Properties predicted by machine learning for materials that may not exist (not simulated directly)

Q: What does ML-r²SCAN+rVV10 give for Al3Sc(111) on TaC(001) (rock salt structure) (remark: this method failed a lab check)?
A: The ideal work of separation is 2.0 J/m².

Task: estimate the ML-r²SCAN+rVV10 result for the Bi(0001)/rhombohedral trifluoride-type AlF$_3$(01$\bar{1}$2) interface (remark: this method failed a lab check).
Answer: ideal work of separation 0.2 J/m²

Q: What does ML-r²SCAN+rVV10 give for the W(110)/scheelite-type BaWO$_4$(001) interface (remark: this method failed a lab check)?
A: The ideal work of separation is 1.3 J/m².

Task: estimate the ML-r²SCAN+rVV10 result for Tl(0001) on ZrN(001) (rock salt structure) (remark: this method failed a lab check).
Answer: ideal work of separation 1.2 J/m²

Q: What does ML-r²SCAN+rVV10 give for the Tl(0001)/α-MoB-type WB(112) interface (remark: this method failed a lab check)?
A: The ideal work of separation is 1.5 J/m².

Q: What does ML-r²SCAN+rVV10 give for the K(110)/FeB-type TiB(101) interface (remark: this method failed a lab check)?
A: The ideal work of separation is 1.0 J/m².

Task: estimate the ML-r²SCAN+rVV10 result for the Sb(0001)/scheelite-type BaWO$_4$(001) interface (remark: this method failed a lab check).
Answer: ideal work of separation 0.3 J/m²

Q: What does ML-r²SCAN+rVV10 give for CuAu(101) on ZrC(001) (rock salt structure) (remark: this method failed a lab check)?
A: The ideal work of separation is 2.2 J/m².

Q: What does ML-r²SCAN+rVV10 give for Au(111) on Li3PO4(110) (lithiophosphate structure) (remark: this method failed a lab check)?
A: The ideal work of separation is 0.5 J/m².

Q: What does ML-r²SCAN+rVV10 give for the CuZn(110)/sinoite-type Si$_2$N$_2$O(010) interface (remark: this method failed a lab check)?
A: The ideal work of separation is 1.7 J/m².

Task: estimate the ML-r²SCAN+rVV10 result for the Cd(0001)/rhombohedral trifluoride-type AlF$_3$(11$\bar{2}$0) interface (remark: this method failed a lab check).
Answer: ideal work of separation 0.2 J/m²

Task: estimate the ML-r²SCAN+rVV10 result for the Au(111)/MnP-type NiSi(111) interface (remark: this method failed a lab check).
Answer: ideal work of separation 2.5 J/m²

Q: What does ML-r²SCAN+rVV10 give for the K(110)/scheelite-type PbWO$_4$(001) interface (remark: this method failed a lab check)?
A: The ideal work of separation is 0.7 J/m².

Task: estimate the ML-r²SCAN+rVV10 result for Ni(111) on TaN-ended Ta2N(11−21) (ε-Fe2N structure) (remark: this method failed a lab check).
Answer: ideal work of separation 4.4 J/m²

Q: What does ML-r²SCAN+rVV10 give for the CuAu(101)/Al$_2$O$_3$(100) (β-gallia type) interface (remark: this method failed a lab check)?
A: The ideal work of separation is 0.6 J/m².

Task: estimate the ML-r²SCAN+rVV10 result for Na(110) on KBr(110) (rock salt structure) (remark: this method failed a lab check).
Answer: ideal work of separation 0.2 J/m²

Q: What does ML-r²SCAN+rVV10 give for the RuAl(110)/Al-terminated 211 MAX-type Ti$_2$AlN(0001) interface (remark: this method failed a lab check)?
A: The ideal work of separation is 4.1 J/m².

Q: What does ML-r²SCAN+rVV10 give for the Ti(0001)/V-terminated 211 MAX-type V$_2$AlC(0001) interface (remark: this method failed a lab check)?
A: The ideal work of separation is 4.9 J/m².

Task: estimate the ML-r²SCAN+rVV10 result for Nb(110) on V-ended V3Si(001) (A15 structure) (remark: this method failed a lab check).
Answer: ideal work of separation 4.4 J/m²

Q: What does ML-r²SCAN+rVV10 give for the Ir(111)/fluorite-type NiSi$_2$(111) interface (remark: this method failed a lab check)?
A: The ideal work of separation is 4.0 J/m².

Q: What does ML-r²SCAN+rVV10 give for the Pt(001)/fluorite-type BaF$_2$(111) interface (remark: this method failed a lab check)?
A: The ideal work of separation is 0.6 J/m².

Q: What does ML-r²SCAN+rVV10 give for the Sn(100)/β-YF3-type YF$_3$(010) interface (remark: this method failed a lab check)?
A: The ideal work of separation is 0.3 J/m².

Q: What does ML-r²SCAN+rVV10 give for Ni(111) on Sn-ended Zr2SnC(0001) (211 MAX structure) (remark: this method failed a lab check)?
A: The ideal work of separation is 3.3 J/m².

Q: What does ML-r²SCAN+rVV10 give for the Nb(110)/ruthenium diboride-type RuB$_2$(210) interface (remark: this method failed a lab check)?
A: The ideal work of separation is 4.6 J/m².

Q: What does ML-r²SCAN+rVV10 give for the Cr(110)/fluorite-type BaF$_2$(111) interface (remark: this method failed a lab check)?
A: The ideal work of separation is 0.7 J/m².

Task: estimate the ML-r²SCAN+rVV10 result for the Pd(111)/Fe2P-type Pd$_2$Si(10$\bar{1}$1) interface (remark: this method failed a lab check).
Answer: ideal work of separation 3.2 J/m²

Task: estimate the ML-r²SCAN+rVV10 result for the Ta(110)/rhombohedral perovskite-type LaAlO$_3$(10$\bar{1}$0) interface (remark: this method failed a lab check).
Answer: ideal work of separation 1.8 J/m²

Q: What does ML-r²SCAN+rVV10 give for the Re(0001)/bismite-type Bi$_2$O$_3$(010) interface (remark: this method failed a lab check)?
A: The ideal work of separation is 1.3 J/m².

Task: estimate the ML-r²SCAN+rVV10 result for the NiAl(110)/fluorite-type CdF$_2$(111) interface (remark: this method failed a lab check).
Answer: ideal work of separation 0.9 J/m²

Q: What does ML-r²SCAN+rVV10 give for the Ru(0001)/CrB-type VB(111) interface (remark: this method failed a lab check)?
A: The ideal work of separation is 5.4 J/m².

Q: What does ML-r²SCAN+rVV10 give for the Ir(111)/La-terminated X1 oxyorthosilicate-type La$_2$SiO$_5$(010) interface (remark: this method failed a lab check)?
A: The ideal work of separation is 1.1 J/m².

Q: What does ML-r²SCAN+rVV10 give for the Ta(110)/pseudobrookite-type Ta$_3$N$_5$(110) interface (remark: this method failed a lab check)?
A: The ideal work of separation is 3.0 J/m².